Q: What does ML-r2SCAN shifted to the HSE06 gap give for trigonal Rb3TlSe2O8 in P-3m1?
A: The nc(589 nm) is 1.74.

Task: estimate the ML-r2SCAN+SOC result for orthorhombic K3GaSb2 in Ibam.
Answer: r2SCAN gap with SOC 0.89 eV

Task: estimate the ML-r²SCAN result for rhombohedral CaY2SnO6 in R-3.
Answer: c-axis hole effective mass 2.22 m₀

Task: estimate the ML-r2SCAN+rVV10 shifted to the HSE06 gap result for orthorhombic Bi2Ge6Se9 in Cmcm.
Answer: direct absorption onset at α = 10 μm⁻¹ 1.36 eV

Q: What does ML-r2SCAN+rVV10 give for Tl2In6Cu2Te4S7 in P1 (at 300 K)?
A: The lattice heat diffusivity is 0.363 mm²/s.

Q: What does ML-r²SCAN give for tetragonal LaPd2As2 in P4/nmm?
A: The estimated SOC-corrected band gap is 0.00 eV.

Q: What does ML-r²SCAN give for tetragonal BaPt4 in I4/m?
A: The D(EF) is 0.68 per eV per atom.

Task: estimate the ML-r2SCAN+U result for the (100) surface of orthorhombic CsFeF3 in Cmcm (from the bulk band edges).
Answer: electron affinity 0.41 eV

Q: What does ML-r²SCAN give for hexagonal SAuSn in P6_3mc?
A: The highest plasma frequency ωp in any direction is 3.66 eV.

Q: What does ML-r²SCAN give for monoclinic LaScSi5Ir3 in P2_1/m?
A: The imaginary part of the dielectric constant due to interband transitions at 1.5 eV is 15.5.

Q: What does ML-r²SCAN give for orthorhombic CdCuGeO4 in Cmc2_1 (for T = 300 K)?
A: The ω at 90% κph accumulation is 177 cm⁻¹.

Q: What does ML-r2SCAN+rVV10 give for CoAlSe3 in R3m?
A: The electron density-of-states effective mass is 3.1 m₀.

Task: estimate the ML-r2SCAN+rVV10 result for orthorhombic AgF2 in Cmce.
Answer: electron density-of-states effective mass 7.3 m₀

Task: estimate the ML-r2SCAN and HSE06 result for KCu(CO3)F in Pmc21.
Answer: largest squared thickness coupling factor 3.82 %

Q: What does ML-r²SCAN give for Lu13TiZnInGaNi7 in Pmm2?
A: The crystallographic density Dx is 10.0 g/cm³.

Q: What does ML-r²SCAN give for tetragonal Sr3Cd8Ge4 in I4/mmm?
A: The daylight transmittance of a 10 nm film is 19.4 %.

Q: What does ML-r²SCAN give for Ce2Ga3Si10Rh7 in P63/mmc?
A: The AU is 0.112.

Q: What does ML-r2SCAN+U give for monoclinic MoAlO4 in P2_1/c?
A: The estimated lowest direct bandgap is 1.34 eV.

Task: estimate the ML-r²SCAN result for cubic Y3B5O12 in Ia-3d.
Answer: phonon band center 564 cm⁻¹

Q: What does ML-r²SCAN give for tetragonal YCo2GeSi in I4mm (remark: probably metallic, and in good metals electrons carry most of the heat)?
A: The κ_min is 1.23 W m-1 K-1.

Task: estimate the ML-r2SCAN+rVV10 result for Gd4As3 in I-43d.
Answer: formation energy with SOC -1.51 eV per atom

Q: What does ML-r²SCAN give for monoclinic Pt2Zn7Al2 in C2/m?
A: The imaginary part of the dielectric constant due to interband transitions at 5 eV is 6.40.

Task: estimate the ML-r²SCAN result for Mg3AuAl3Si2 in P-62m.
Answer: reflectivity (450 nm) 63.5 %

Task: estimate the ML-r2SCAN+U shifted to the HSE06 gap result for tetragonal RaCaGaCu7F13 in P4/mnc.
Answer: direct contribution to the absorption coefficient at 589 nm 0.3 per μm